Machine-learning estimates, not calculations

Calculations on the Li_Al-V_Al complex in α-Al2O3 with ML-estimated HSE06 yield a binding energy associated with Li_Al(0) + v_Al(0) → Li_Al–v_Al(0) of 1.45 eV. Calculations on migration of the vanadium interstitial in 4H-SiC (charge state +2) with surrogate r²SCAN yield a migration barrier of 3.14 eV. Calculations on the Cu_Ga substitutional defect in the first coordination shell of Te substituting for O in β-Ga2O3 with ML-estimated HSE06 (remark: shallow levels aren't counted) yield a transition level above valence band (+5/+4) of 0.61 eV. With estimated HSE06, we obtain for the Fe_Zr-La_Zr pair in m-ZrO2 (remark: shallow levels aren't counted) a 0/-1 thermodynamic level below the CBM of 4.13 eV. With ML-estimated HSE06, we obtain for gallium on the germanium site beside substitutional arsenic on the oxygen sublattice in quartz-type GeO2 a binding energy of the complex formed via As_O(+3) + Ga_Ge(+1) → As_O–Ga_Ge(+4) of 4.57 eV. Calculations on a complex of substitutional C on the Si sublattice and a Te_O substitution in alpha-quartz SiO2 with ML-predicted HSE06 yield a binding energy of the complex formed via C_Si(-2) + Te_O(0) → C_Si–Te_O(-2) of 2.9 eV. With ML-estimated HSE06, we obtain for substitutional Sc on the Zn sublattice next to Si in place of one O atom in wurtzite ZnO (remark: shallow levels aren't counted) a ε(+5/+3) − E_V of 0.15 eV. Calculations on Be in place of one C atom beside Ba in place of one C atom in C in Fd-3m with estimated HSE06 (remark: shallow levels aren't counted) yield a location of ε(+2/+1) above the valence band edge of 0.5 eV. Calculations on Ta on the Zn sublattice and one Ba atom in place of a host Ga atom side by side in InGaZnO4 in P2/m (an ordered alloy) with ML-HSE06 yield a binding energy with the Fermi level at mid-gap of 1.1 eV. Calculations on hafnium replacing an indium atom paired with a vacancy on the oxygen site in bixbyite In2O3 with ML-HSE06 yield a pair binding energy (Hf_In(+1) + v_O(+1) + e⁻ → Hf_In–v_O(+1)) of -0.56 eV. Calculations on a complex of Lu substituting for Hf and a Mg_Hf substitution in monoclinic HfO2 in P21/c with estimated HSE06 (remark: shallow levels aren't counted) yield a thermodynamic charge transition level (+2/+1) from the valence band of 0.17 eV. Calculations on Zr at a Ga site paired with the Ga vacancy in zinc-blende GaAs in F-43m with ML-predicted HSE06 yield a binding energy (positive if they attract) (between neutral defects) of 1.62 eV.